# Neural-network predictions for real and hypothetical materials (not simulated directly)

- WO(P2O7) (C2/m, monoclinic), point defect Sb_W, Δμ at the growth limit of lowest defect ΔHf: ML-r2SCAN+rVV10 with HSE06 band edges (remark: further charges may be stable) formation energy in the 0 charge state with the Fermi level at the valence band maximum 2.02 eV
- Tl2HfSe3 (P2_1/m, monoclinic), point defect F_Se, Δμ at the growth limit of lowest defect ΔHf: ML-r2SCAN+rVV10 with HSE06 band edges (remark: further charges may be stable) formation energy in the 0 charge state with the Fermi level at the valence band maximum 1.05 eV
- MnP4 (Cc), C on P's site, in the growth that favours it most: ML-r2SCAN with HSE06 band edges (remark: further charges may be stable) formation energy in the 0 charge state with the Fermi level at the valence band maximum 2.20 eV
- polonium(IV) oxide (Fm-3m, cubic), point defect N_O, Δμ at the growth limit of lowest defect ΔHf: ML-r2SCAN with HSE06 band edges (remark: further charges may be stable) formation energy in the 0 charge state with the Fermi level at the valence band maximum 3.73 eV
- Ca3Y2ScAg3Te9 (P2_1/m, monoclinic), point defect Ag_Ca, Δμ at the growth limit of lowest defect ΔHf: ML-r2SCAN with HSE06 band edges (remark: further charges may be stable) formation energy in the 0 charge state with the Fermi level at the valence band maximum 0.60 eV
- anti-bixbyite trimagnesium dinitride, point defect As_N, Δμ at the growth limit of lowest defect ΔHf: ML-r2SCAN with HSE06 band edges (remark: further charges may be stable) formation energy in the 0 charge state with the Fermi level at the valence band maximum 2.05 eV
- Ba2OS (P4/nmm, tetragonal), point defect N_O, Δμ at the growth limit of lowest defect ΔHf: ML-r2SCAN+rVV10 with HSE06 band edges (remark: further charges may be stable) formation energy in the 0 charge state with the Fermi level at the valence band maximum 1.30 eV
- Ag2TiSe3 (C2/m), Br on Se's site, in the growth that favours it most: ML-r2SCAN with HSE06 band edges (remark: further charges may be stable) formation energy in the 0 charge state with the Fermi level at the valence band maximum 0.91 eV
- Be2SnSiAs4 (I-4), O on As's site, in the growth that favours it most: ML-r2SCAN with HSE06 band edges (remark: further charges may be stable) formation energy in the 0 charge state with the Fermi level at the valence band maximum 3.47 eV
- Na4P2S7 (C2/c, monoclinic), point defect V_Na, Δμ at the growth limit of lowest defect ΔHf: ML-r2SCAN with HSE06 band edges (remark: further charges may be stable) formation energy in the 0 charge state with the Fermi level at the valence band maximum 1.07 eV
- Ba3(BO3)P (P63/mmc), N on P's site, in the growth that favours it most: ML-r2SCAN with HSE06 band edges (remark: further charges may be stable) formation energy in the 0 charge state with the Fermi level at the valence band maximum 2.12 eV
- Zn3MgSe4 (I-42m), Se vacancy, in the growth that favours it most: ML-r2SCAN with HSE06 band edges (remark: further charges may be stable) formation energy in the 0 charge state with the Fermi level at the valence band maximum 2.31 eV
- K3BSb2 (C2/c, monoclinic), point defect B_i, Δμ at the growth limit of lowest defect ΔHf: ML-r2SCAN+rVV10 with HSE06 band edges (remark: further charges may be stable) formation energy in the 0 charge state with the Fermi level at the valence band maximum 2.92 eV
- SbCuPdS3 (P2_12_12_1, orthorhombic), point defect Pd_Cu, Δμ at the growth limit of lowest defect ΔHf: ML-r2SCAN with HSE06 band edges (remark: further charges may be stable) formation energy in the 0 charge state with the Fermi level at the valence band maximum 0.90 eV
- CaGa2O4 (P21/c), Si on Ga's site, in the growth that favours it most: ML-r2SCAN with HSE06 band edges (remark: further charges may be stable) formation energy in the 0 charge state with the Fermi level at the valence band maximum 1.59 eV
- WTe2 (P-6m2), Re on W's site, in the growth that favours it most: ML-r2SCAN+rVV10 with HSE06 band edges (remark: further charges may be stable) formation energy in the 0 charge state with the Fermi level at the valence band maximum 1.06 eV
- CaZr2O5 (Cmcm, orthorhombic), point defect Zr_Ca, Δμ at the growth limit of lowest defect ΔHf: ML-r2SCAN with HSE06 band edges (remark: further charges may be stable) formation energy in the 0 charge state with the Fermi level at the valence band maximum 1.50 eV
- SrCuTeBr (P4/nmm, tetragonal), point defect Te_Br, Δμ at the growth limit of lowest defect ΔHf: ML-r2SCAN with HSE06 band edges (remark: further charges may be stable) formation energy in the 0 charge state with the Fermi level at the valence band maximum 1.08 eV
- Ba3SnP3 (P2_1/c, monoclinic), point defect O_P, Δμ at the growth limit of lowest defect ΔHf: ML-r2SCAN+rVV10 with HSE06 band edges (remark: further charges may be stable) formation energy in the 0 charge state with the Fermi level at the valence band maximum 1.71 eV
- diantimony trisulfide (C2/m, monoclinic), point defect C_Sb, Δμ at the growth limit of lowest defect ΔHf: ML-r2SCAN+rVV10 with HSE06 band edges (remark: further charges may be stable) formation energy in the 0 charge state with the Fermi level at the valence band maximum 2.78 eV
- olivine-type Mg2GeSe4, point defect H_i, Δμ at the growth limit of lowest defect ΔHf: ML-r2SCAN with HSE06 band edges (remark: further charges may be stable) formation energy in the 0 charge state with the Fermi level at the valence band maximum 2.24 eV
- Sm3Au3Bi4 (I-43d, cubic), point defect Sn_Bi, Δμ at the growth limit of lowest defect ΔHf: ML-r2SCAN+rVV10 with HSE06 band edges (remark: further charges may be stable) formation energy in the 0 charge state with the Fermi level at the valence band maximum 0.60 eV
- BaMg2Sb2 (P-3m1, trigonal), point defect Te_Sb, Δμ at the growth limit of lowest defect ΔHf: ML-r2SCAN+rVV10 with HSE06 band edges (remark: further charges may be stable) formation energy in the 0 charge state with the Fermi level at the valence band maximum 0.66 eV
- ordered In0.75Al0.25P (P-43m, cubic), point defect Be_In, Δμ at the growth limit of lowest defect ΔHf: ML-r2SCAN with HSE06 band edges (remark: further charges may be stable) formation energy in the 0 charge state with the Fermi level at the valence band maximum 1.42 eV